Estimates for ideal, clean interfaces

{"compound": "hexagonal Ti(10-11) on a hexagonal WC(10-10) substrate", "method": "ML-estimated r2SCAN+rVV10", "work of separation [J/m2]": 5.98}
{"compound": "orthorhombic LaRh(010) on a cubic C(100) substrate", "method": "ML-estimated r2SCAN+rVV10", "remark": "this method failed a lab check: work of separation", "work of separation [J/m2]": 3.49}
{"compound": "hexagonal AuSn(10-10) on a hexagonal CdS(10-10) substrate", "method": "ML-estimated r2SCAN+rVV10", "remark": "this method failed a lab check: work of separation", "work of separation [J/m2]": 0.61}
{"compound": "I4/mmm HfH2(101) on I4/mmm In(101)", "method": "ML-estimated r2SCAN+rVV10", "work of separation [J/m2]": 1.93}
{"compound": "cubic PbF₂(111) on a hexagonal MoTe₂(0001) substrate", "method": "ML-estimated r2SCAN+rVV10", "work of separation [J/m2]": 0.27}
{"compound": "Mg(0001)–Al-ended aluminium diboride-type AlB₂(0001) interface", "method": "ML-estimated r2SCAN+rVV10", "remark": "this method has passed no lab check, and failed one on pairs that react", "work of separation [J/m2]": 1.45}
{"compound": "Sr(001)–FeB-type TiB(101) interface", "method": "ML-estimated r2SCAN+rVV10", "remark": "this method has passed no lab check, and failed one on pairs that react", "work of separation [J/m2]": 1.87}
{"compound": "rock-salt NbN(100) on a tetragonal MnIr(110) substrate", "method": "ML-estimated r2SCAN+rVV10", "work of separation [J/m2]": 2.96}
{"compound": "D8m W₅Si₃(100) on a C11b TaNi₂(001) substrate", "method": "ML-estimated r2SCAN+rVV10", "work of separation [J/m2]": 3.44}
{"compound": "hexagonal Ru₂B₃(10-11) on an orthorhombic Hf₃AlN(001) substrate", "method": "ML-estimated r2SCAN+rVV10", "work of separation [J/m2]": 4.53}
{"compound": "hexagonal CdSe(11-20) on a monoclinic LuTaO₄(010) substrate", "method": "ML-estimated r2SCAN+rVV10", "work of separation [J/m2]": 0.48}
{"compound": "Mg(0001) on La2O3(0001) (A-type sesquioxide structure)", "method": "ML-estimated r2SCAN+rVV10", "remark": "this method failed a lab check: a work of adhesion's change between two substrates", "work of separation [J/m2]": 0.63}
{"compound": "P-3m1 ZrSe2(0001) on Cmcm BaCu4S3(010)", "method": "ML-estimated r2SCAN+rVV10", "work of separation [J/m2]": 0.53}
{"compound": "cubic MgRh₂O₄(110) on a tetragonal Ba₂CaWO₆(112) substrate", "method": "ML-estimated r2SCAN+rVV10", "work of separation [J/m2]": 3.28}
{"compound": "orthorhombic Nb₅B₆(010) on a hexagonal ZnO(10-10) substrate", "method": "ML-estimated r2SCAN+rVV10", "remark": "this method failed a lab check: work of separation", "work of separation [J/m2]": 2.59}
{"compound": "tetragonal Sn(100) on a NaCl-type HgPo(110) substrate", "method": "ML-estimated r2SCAN+rVV10", "work of separation [J/m2]": 0.96}